Surrogate-model predictions

P63/mmc Ru(10-10) on P63/mmc Hf2S(0001); ML-predicted r2SCAN+rVV10; work of separation: 5.5 J/m²
Fm-3m Al(100) on I-4 ZnIn2Te4(001); ML-predicted r2SCAN+rVV10 (remark: this method failed a lab check: work of separation); work of separation: 0.75 J/m²
NbRh₃ (111)/HoTl (110) stack; ML-predicted r2SCAN+rVV10; work of separation: 3.45 J/m²
Sr₂Ru₃O₁₀ (100)/indium vanadate (010) stack; ML-predicted r2SCAN+rVV10 (remark: this method failed a lab check: work of separation); work of separation: 0.88 J/m²
Pm-3m TiRu(100) on I4/mmm Bi2O2Se(101); ML-predicted r2SCAN+rVV10 (remark: this method failed a lab check: work of separation); work of separation: 3.24 J/m²
PtCoO₂ (0001)/tantalum phosphide (103) stack; ML-predicted r2SCAN+rVV10; work of separation: 5.04 J/m²
thorium monoselenide (100)/Co₂FeAl (100) stack; ML-predicted r2SCAN+rVV10; work of separation: 3.44 J/m²
LaMg (100)/MgAl₂Se₄ (0001) stack; ML-predicted r2SCAN+rVV10 (remark: this method failed a lab check: work of separation); work of separation: 0.66 J/m²
barium trisulfide (001)/titanium trisulfide (001) stack; ML-predicted r2SCAN+rVV10; work of separation: 0.2 J/m²
ruthenium (0001) on top of scandium phosphate (100) (zircon structure); ML-predicted r2SCAN+rVV10 (remark: this method failed a lab check: a work of adhesion's change between two substrates); work of separation: 0.85 J/m²
cesium oxide (0001)/bismuth oxyselenide (101) stack; ML-predicted r2SCAN+rVV10; work of separation: 0.37 J/m²
Fm-3m Pt(100) on Pbam Pb3O4(100); ML-predicted r2SCAN+rVV10 (remark: this method failed a lab check: work of separation); work of separation: 1.5 J/m²
Fm-3m ScB12(110) on Fm-3m HfO2(110); ML-predicted r2SCAN+rVV10 (remark: this method failed a lab check: work of separation); work of separation: 2.88 J/m²
Ti₂AlC (0001)/trivanadium silicide (111) stack; ML-predicted r2SCAN+rVV10; work of separation: 3.91 J/m²
hexagonal cobalt (101̄1)/iron (100) stack; ML-predicted r2SCAN+rVV10; work of separation: 4.62 J/m²
niobium ditelluride (201̄)/hafnium dihydride (101) stack; ML-predicted r2SCAN+rVV10; work of separation: 0.93 J/m²
PdGa (110)/Mo₅Ge₃ (110) stack; ML-predicted r2SCAN+rVV10; work of separation: 3.55 J/m²
iridium (100)/RbSmS₂ (0001) stack; ML-predicted r2SCAN+rVV10 (remark: this method failed a lab check: work of separation); work of separation: 0.5 J/m²
Pmmn Cu3Sn(021) on Pm-3m TiRu(111); ML-predicted r2SCAN+rVV10; work of separation: 3.73 J/m²
Ir₂Si (001)/Ti₃InN (111) stack; ML-predicted r2SCAN+rVV10; work of separation: 4.59 J/m²
P-62m CaP(10-10) on P21/m HfSe3(101); ML-predicted r2SCAN+rVV10; work of separation: 1.17 J/m²
4H silicon carbide (101̄0)/ScAlN₂ (100) [wurtzite (11-20)] stack; ML-predicted r2SCAN+rVV10; work of separation: 2.85 J/m²
cesium (110)/HfRu (100) stack; ML-predicted r2SCAN+rVV10; work of separation: 1.05 J/m²
Cmcm NbB(010) on P42/mnm RuO2(110); ML-predicted r2SCAN+rVV10; work of separation: 4.96 J/m²
platinum diselenide (0001)/rhodium (110) stack; ML-predicted r2SCAN+rVV10; work of separation: 1.94 J/m²
Fm-3m CdO(100) on I-43d Bi4Ge3O12(100); ML-predicted r2SCAN+rVV10; work of separation: 0.52 J/m²
chromium (100)/NdGa₂ (0001) stack; ML-predicted r2SCAN+rVV10; work of separation: 2.85 J/m²
Pnma CaTiO3(001) on P21/c Sr2B2O5(001); ML-predicted r2SCAN+rVV10; work of separation: 1.14 J/m²
I4/mcm Co2B(110) on Fm-3m ZrO2(111); ML-predicted r2SCAN+rVV10 (remark: this method failed a lab check: work of separation); work of separation: 1.86 J/m²
tantalum diboride (101̄1)/barium hydride (100) stack; ML-predicted r2SCAN+rVV10 (remark: this method failed a lab check: work of separation); work of separation: 1.68 J/m²
cubic carbon (111)/silica (101) [I4̄2d] stack; ML-predicted r2SCAN+rVV10; work of separation: 2.53 J/m²
chromium aluminum carbide (101̄0)/barium zinc fluoride (010) stack; ML-predicted r2SCAN+rVV10 (remark: this method failed a lab check: work of separation); work of separation: 0.5 J/m²